Rough figures, taken from calculations and perturbed at random

We ran approximate HSE06 hybrid DFT on Mg on B's site next to O on N's site in h-BN (P63/mmc) and found that its binding energy of the complex (neutral pair from neutral constituents, positive means attraction) is 6.43 eV.

We ran approximate HSE06 hybrid DFT on the calcium-strontium pair (CaHf–SrHf) in baddeleyite-type HfO2 (remark: the host may rearrange around Ca_Hf–Sr_Hf(-1); the host may rearrange around Ca_Hf(0)) and found that its binding energy of the complex ((Ca_Hf-Sr_Hf) (q = -1) from Ca_Hf (q = 0) + Sr_Hf (q = -1), positive means attraction) is 1.19 eV.

We ran approximate HSE06 hybrid DFT on the bismuth-hydrogen pair (Bi_Si–H_i) in Si and found that its binding energy of the complex (neutral pair from neutral constituents, positive means attraction) is 1.55 eV.

When the nitrogen-zinc pair (NO–ZnAl) in sapphire (Al2O3) is calculated with approximate HSE06 hybrid DFT, the binding energy of the complex ((N_O-Zn_Al) (q = -2) from N_O (q = -1) + Zn_Al (q = -1), positive means attraction) is -0.57 eV.

When S on O's site next to Zr on Si's site in alpha-quartz SiO2 (P3221) is calculated with approximate HSE06 hybrid DFT, the binding energy of the complex ((S_O-Zr_Si) (q = 0) from S_O (q = 0) + Zr_Si (q = 0), positive means attraction) is 0.6 eV.

We ran approximate HSE06 hybrid DFT on Li on Al's site next to S on N's site in wurtzite AlN (P63mc) and found that its binding energy of the complex (neutral pair from neutral constituents, positive means attraction) is 5.94 eV.

We ran approximate HSE06 hybrid DFT on Ca on Ga's site next to Mg on Ga's site in wurtzite GaN (P63mc) and found that its binding energy of the complex (Fermi energy at mid-gap, positive means attraction) is -0.62 eV.